Properties predicted by machine learning (not calculations):

ML-HSE06 run on La5Sn2BO13 (space group Pm, No. 6) finished: predicted band gap = 4.46 eV
ML-r2SCAN run on CaMoO4 (space group P2_1/c, No. 14) finished: ε∞ = 3.19